## GaN(0001)–RhGe interface
ML-r2SCAN with HSE06 band edges results
remark: this method failed a lab check
φBn: 1.00 eV

## AlHf15N8 (Imm2), (011) surface
ML-r2SCAN meta-GGA results
work function φ: 3.79 eV

## TiPdSn (F-43m), interstitial Ti diffusion, path: the easiest
ML-HSE06 on a learned potential's paths results
activation energy for migration: 1.61 eV

## GaTi4SbO12 (Fdd2), (101) surface
ML-r2SCAN meta-GGA results
surface energy per unit area: 1.06 J/m²

## Rh₂InSi (P2₁/m)
ML-r2SCAN meta-GGA results
plasma energy ħω_p: 4.47 eV

## Ti2Y2SiC3 (P63/mmc)
ML-r2SCAN meta-GGA results
predicted band gap: 0.00 eV

## amorphous Ge₀.₈Ga₀.₂O₁.₉/GaN interface
ML-r2SCAN with hybrid band edges results
remark: a learned potential made the glass; this method failed a lab check
conduction-edge offset (Ge₀.₈Ga₀.₂O₁.₉ minus GaN): 0.88 eV

## La₂ZnPtO₆ (R-3)
ML-r2SCAN meta-GGA results
hole effective mass: 1.99 m_0

## Mg₃MoN₄ (P2₁/m), (100) slab
ML-r2SCAN meta-GGA results
ionization potential: 4.99 eV

## GaN(0001)–PdSn interface
ML-r2SCAN with HSE06 band edges results
remark: this method failed a lab check
φBn: 0.99 eV

## Bi₂V₂O₇ (P-1)
ML-r2SCAN+U and HSE06 results
ε(0): 31.1

## H₁₄C₈N₈O₃ (Cmc2₁)
ML-r2SCAN meta-GGA results
directionally averaged lattice thermal conductivity κl at 300 K for a monoisotopic composition (Peierls–Boltzmann equation, r2SCAN): 2.02 W/(m·K)

## V₂Ga₈RuW (P-3m1)
ML-r2SCAN meta-GGA results
predicted band gap: 0.00 eV

## Zn₂OS (P-4m2)
ML-r2SCAN, quasi-harmonic to first order results
αV/3 at 300 K (r2SCAN): 6.1 ppm/K

## monolayer MoSSe (S side down) on HfN(100)
ML-r2SCAN+rVV10 with HSE06 band edges results
remark: this method failed a lab check
φBn: 0.36 eV

## Y₄TiO₄Se₄ (C2/m), neutral vacancy on the O sublattice, O-rich conditions
ML-r2SCAN meta-GGA results
energy of formation: 5.63 eV

## Cs₃CuTiS₄ (C222₁)
ML-HSE06 hybrid DFT results
predicted band gap: 3.01 eV

## TbBi2O4Cl (P4/mmm)
ML-r2SCAN meta-GGA results
directionally averaged lattice thermal conductivity κl at 300 K for a monoisotopic composition (Peierls–Boltzmann equation, r2SCAN): 6.7 W/(m·K)

## Sr₃Hf₂Zn₃Cu₄Sn₃O₁₈ (Pmma)
ML-r2SCAN meta-GGA results
predicted band gap: 1.00 eV

## Cu₁₅N₄Ge (P4/mmm)
ML-r2SCAN meta-GGA results
rigidity modulus: 40.6 GPa

## La₆Ni₃Pt (P2₁/m), (20-1) slab
ML-r2SCAN meta-GGA results
surface energy per unit area: 0.71 J/m²

## ErMoO4Cl (C2/m), Zr on Er's site
ML-r2SCAN with HSE06 band edges results
remark: further charges may be stable; 4f levels left out
(1+/0) CTL above the VBM: 2.62 eV

## KAl₃In₂O₈ (I4mm), native K interstitial
ML-HSE06 hybrid DFT results
remark: further charges may be stable
(1+/0) CTL above the VBM: 4.17 eV

## Os(0001) coating on AlN(11−20) (wurtzite type)
ML-r2SCAN+rVV10 with HSE06 band edges results
φBn: 3.16 eV

## CaGeSe₂ (R-3m), (11-20) slab
an ML model of the study of adsorption in HSE06 (starting from r2SCAN+rVV10's structures) results
HSE06 adsorption energy of S: 0.31 eV

## amorphous Si₄₁Te₆Se₅₃ (at.%)
ML-r2SCAN+rVV10 results
remark: a learned potential made the glass
density ρ: 3.30 g/cm3

## K₄Na₂Sr₂CaHf₃H₂₄ (I-4)
ML-r2SCAN meta-GGA results
electron effective mass m*: 1.23 m_0

## Na₂PtSe₂ (Cmc2₁), F on the Se site
ML-r2SCAN with HSE06 band edges results
remark: further charges may be stable
(1+/0) CTL above the VBM: 0.75 eV

## BaMg₂Se₃ (Cmcm)
ML-r2SCAN+rVV10 results
hole effective mass: 0.80 m_0

## glassy SiTiAlOxNy (Si:Ti:Al = 78:11:11, O:N = 88:12)
an ML model of a learned potential results
density ρ: 2.43 g/cm3

## Ca₃Al₂F₁₂ (Ia-3d)
ML-HSE06 hybrid DFT results
predicted band gap: 9.57 eV

## K₆Ag₃Sb₃Te₁₁ (P-1)
ML-r2SCAN and r2SCAN+rVV10 results
ε(0): 13.6